According to ML-r²SCAN+rVV10, a single Mg ↔ O site swap in Mg2O(CN2) (R-3m) (charge: 0) has a formation energy of a close antisite pair of 10.40 eV.
According to ML-DFT-r2SCAN, a single Si ↔ Ru site swap in Ti2Si5Ru3O20 (P212121) (charge: 0) has a formation energy of a close antisite pair of 2.19 eV.
At the ML-r²SCAN+U level, Ca and Fe on each other's sites in CaFe3O(PO4)3 (P21/m) (charge: 0) shows a formation energy of a close antisite pair of 2.29 eV.
According to ML-r²SCAN+rVV10, Sr and Sc on each other's sites in Sr3Y3ScS8 (R-3m) (charge: 0) has a formation energy of a close antisite pair of 0.50 eV.